Machine-learning estimates, not calculations

* alpha-SnO [P4/nmm], As on O's site next to Si on O's site: ML-predicted HSE06 E_bind (positive means attraction) for As_{O}[1-] + Si_{O}[4+] ⇌ (As_{O}–Si_{O})[3+] 1.83 eV
* β-Ga2O3 [C2/m], Cl on O's site next to Mo on Ga's site: ML-predicted HSE06 E_bind (positive means attraction) for Cl_{O}[1+] + Mo_{Ga}[2+] ⇌ (Cl_{O}–Mo_{Ga})[3+] -1.03 eV
* hafnium(IV) silicate [I4₁/amd], K–Zr complex (Kᵢ–Zr_{Hf}): ML-predicted HSE06 (remark: shallow levels aren't counted) (2-/3-) CTL above the VBM 7.23 eV
* monoclinic zirconium(IV) oxide, Li–Nb complex (Liᵢ–Nb_{Zr}): ML-HSE06 E_bind (positive means attraction) for Nb_{Zr}[1-] + Liᵢ[1+] ⇌ (Nb_{Zr}–Liᵢ)[0] 0.48 eV
* monoclinic hafnium(IV) oxide [P2₁/c], Na–W complex (Naᵢ–W_{Hf}): ML-HSE06 E_bind (positive means attraction) for neutral defects 1.14 eV
* 4H-carborundum, diffusion of Si-site Li via Si vacancies, 2- charge state: estimated HSE06 migration barrier 3.66 eV
* anatase (titanium(IV) oxide), H–C complex (Hᵢ–C_{Ti}): estimated HSE06 E_bind (positive means attraction) for Fermi level at the host's own trapped hole's level 0.72 eV
* α-aluminum(III) oxide [R3̄c], Si–Re complex (Si_{Al}–Re_{Al}): surrogate HSE06 (remark: shallow levels aren't counted) (2-/3-) CTL above the VBM 7.68 eV
* cuprite red copper oxide, H–Lu complex (Hᵢ–Lu_{Cu}): ML-HSE06 E_bind (positive means attraction) for Lu_{Cu}[1+] + Hᵢ[0] ⇌ (Lu_{Cu}–Hᵢ)[1+] 1.23 eV
* α-quartz GeO2 [P3121], Lu on Ge's site next to interstitial Cl: ML-HSE06 E_bind (positive means attraction) for neutral defects 3.33 eV
* elemental silicon, Mn–Be complex (Mn_{Si}–Be_{Si}): ML-estimated HSE06 E_bind (positive means attraction) for neutral defects 1.81 eV
* low quartz (silicon(IV) oxide), Na–P complex (Naᵢ–P_{Si}): ML-estimated HSE06 E_bind (positive means attraction) for P_{Si}[1-] + Naᵢ[1-] ⇌ (P_{Si}–Naᵢ)[2-] 0.53 eV
* gallium(III) antimonide, migration of the Be interstitial, 2+ charge state: ML-estimated r2SCAN migration barrier 0.53 eV
* 2H-tungsten(IV) sulfide [P6₃/mmc], Ga–C complex (Ga_{W}–C_{S}): ML-predicted HSE06 (remark: shallow levels aren't counted) (2-/3-) CTL above the VBM 1.11 eV
* aluminium arsenide, migration of the Co interstitial, 1+ charge state: ML-HSE06 migration barrier 0.69 eV
* diamond-cubic Ge [Fd-3m], Co on Ge's site next to interstitial Ge: ML-predicted HSE06 (remark: shallow levels aren't counted) (1+/1-) CTL above the VBM 0.64 eV